TaTiCoO6 (space group Cmm2, No. 35) was studied in ML-r²SCAN+U, where its estimated Eg equals 1.60 eV. MgNi7BiP2Pd (space group I4/mmm, No. 139) was studied in ML-r2SCAN, where its estimated Eg equals 0.00 eV. Interstitial C in Y4C3 (space group I-43d) was studied in ML-r²SCAN with HSE06 band edges (remark: further charges may be stable), where its (-/0) defect level above the top of the valence band equals 0.51 eV. the SiGe3–amorphous Zr0.8Nb0.2O2.1 interface was studied in ML-r²SCAN with hybrid band edges (remark: a learned potential made the glass; this method failed a lab check), where its CBM of Zr0.8Nb0.2O2.1 relative to SiGe3 equals 1.36 eV. F-43m ZnTe(110) on top of P-4m2 CdZnTe2(100) [zincblende (110)] was studied in ML-r²SCAN+rVV10 (remark: this method failed a lab check), where its work per unit area to separate the interface into two free surfaces equals 0.78 J/m2. P42/mnm IrO2(100) on top of P-6m2 GaSe(0001) was studied in ML-r²SCAN+rVV10 (remark: this method failed a lab check), where its work per unit area to separate the interface into two free surfaces equals 0.36 J/m2. SrFe2GeN (space group Cmcm) was studied in ML-r2SCAN, where its bare plasma frequency ωpl equals 1.46 eV. Within ML-r2SCAN, the interface between WTa and amorphous SiO2 (remark: a learned potential made the glass) is found to have a W_sep (unrelaxed) of 2.37 J/m2. Within ML-r²SCAN+U, kagome-staircase nickel orthovanadate is found to have an E_form of -1.89 eV atom⁻¹. The (001) facet of HgTlAsS3 (space group Cmce, No. 64) (from the bulk band edges) was studied in ML-r²SCAN+rVV10, where its VBM depth below vacuum equals 5.20 eV. α-In2Se3 monolayer (octahedral In down)/Sb(01-12) was studied in ML-r²SCAN+rVV10 with HSE06 band edges (remark: this method failed a lab check), where its φBn equals -0.41 eV. The (10-10) surface of InHfTe2 (space group P-3m1) was studied in ML-r²SCAN+rVV10, where its surface energy equals 0.41 J/m2. AcIn2CsI6 (space group R3, No. 146) was studied in ML-HSE06 with spin-orbit coupling where it matters, over all directions, where its electron effective mass m* equals 1.15 m_0. Within ML-r2SCAN, the (111) facet of Ag2K2Te5 (space group Cmcm, No. 63) is found to have a work function of 4.40 eV. Pt3Zr2Sb3 (space group Pnma, No. 62) was studied in ML-r2SCAN, where its E_form equals -0.78 eV atom⁻¹. Fe(110) on TaC(110) was studied in ML-r²SCAN+rVV10 (remark: this method failed a lab check), where its reversible work per unit area to separate the interface into two free surfaces equals 4.75 J/m2. Within ML-r²SCAN+rVV10 with HSE06 band edges, α-In2Se3 monolayer (tetrahedral In down)/TaS2 (remark: this method failed a lab check) is found to have a φBn of 1.38 eV. amorphous Zr73Hf14Nb13 oxide was studied in ML-r²SCAN+rVV10 (remark: a learned potential made the glass), where its Young's modulus E equals 135 GPa. the Pmn21 Ag3PS4(110)/Pm-3m BaSnO3(100) interface was studied in ML-r²SCAN+rVV10 with HSE06 band edges, where its VBM of Ag3PS4 relative to BaSnO3 equals 1.36 eV. The (010) facet of K2P2S6 (space group Pc, No. 7) was studied in ML-r²SCAN+rVV10, where its surface energy equals 0.22 J/m2. Within ML-r2SCAN, Ag with Mg in solid solution (700 K) is found to have an intergranular segregation free energy of -0.13 eV. Within ML-r²SCAN+rVV10, Fm-3m SrCl2(110) on top of Fd-3m C(111) (remark: this method failed a lab check) is found to have a work per unit area to separate the interface into two free surfaces of 0.64 J/m2. Within ML-r2SCAN, CaLaAl7Cu (space group P-4m2) is found to have an estimated Eg of 0.00 eV. Within ML-r2SCAN, a neutral vacancy on the Ra sublattice in YRaSi4N7 (space group P63mc, No. 186) (Ra-rich) is found to have a defect formation energy of 6.88 eV.